Neural-network predictions for known or invented materials.

Fe2W2MoO12 (Pbcn, no. 60), (110) slab
functional: ML-DFT (r2SCAN)
valence band maximum below the vacuum level: 8.01 eV

B-type pentoxide-structured Nb2O5(111)/Li(110) interface
functional: ML-r2SCAN+rVV10
remark: this method failed a lab check
work of separation W_sep: 2.15 J m⁻²

Ca4InN (Cmcm, no. 63)
functional: ML-PBEsol + spin-orbit coupling
electrical resistivity at 300 K: 50 uOhm cm

Zr5Ge3/CdZnTe2(110) Schottky junction
functional: ML-DFT (r2SCAN)
interface energy per unit area: 0.55 J m⁻²

glassy B0.21C0.04Te0.37H0.38 (density 1.886 g/cm³)
functional: ML-DFT (r2SCAN)
remark: a learned potential made the glass
zero-frequency dielectric constant: 12.4

Th2Ru3 (Cmce, no. 64)
functional: ML-DFT (r2SCAN)
formation enthalpy: -0.37 eV/atom

AgAlTe2(110) on a NiF2(100) substrate
functional: ML-r2SCAN+rVV10
remark: this method failed a lab check
work of separation W_sep: 0.74 J m⁻²

InAl2P3 (Cc, no. 9), P(Al) center
functional: ML-hybrid DFT (HSE06)
remark: further charges may be stable
transition level ε(0/+1) measured from the VBM: 1.49 eV

glassy zirconium hafnium lanthanum oxynitride (Hf/(Zr+Hf+La) = 0.35, La/(Zr+Hf+La) = 0.16, N/(N+O) = 0.35)
functional: ML-r2SCAN+rVV10
remark: a learned potential made the glass
density: 7.13 g/cm3

Ta5B6(010)/La2O2Te(101), fit 2
functional: ML-r2SCAN+rVV10 with HSE06 band edges
remark: this method failed a lab check
n-type barrier height: 1.61 eV

CaZn2Sb2Te6As4 (P3m1)
functional: ML-r2SCAN and r2SCAN+rVV10
ion-clamped dielectric constant: 19.6

In0.5Al0.4375Ga0.0625As/In0.625Al0.375As on GaSb(001)
functional: ML-HSE06 + spin-orbit coupling
remark: this method failed a lab check
valence band offset E_v(In0.5Al0.4375Ga0.0625As) − E_v(In0.625Al0.375As): 0.00 eV

interface of Ga0.6875In0.3125As with Al0.75In0.25P, coherently strained to (110)-oriented GaAs
functional: ML-HSE06 + spin-orbit coupling
remark: this method failed a lab check
conduction band offset E_c(In0.25Al0.75P) − E_c(In0.3125Ga0.6875As): 0.26 eV

RaSrHfSnO6 (F-43m, no. 216)
functional: ML-DFT (r2SCAN)
rigidity modulus: 100 GPa

glassy hafnium lanthanum silicon oxynitride (La/(Hf+La+Si) = 0.38, Si/(Hf+La+Si) = 0.14, N/(N+O) = 0.5)
functional: ML-DFT (r2SCAN)
remark: a learned potential made the glass
zero-frequency dielectric constant: 23.0

Sr2Zn4InGa3 (P-4m2, no. 115)
functional: ML-DFT (r2SCAN)
bulk elastic modulus: 58 GPa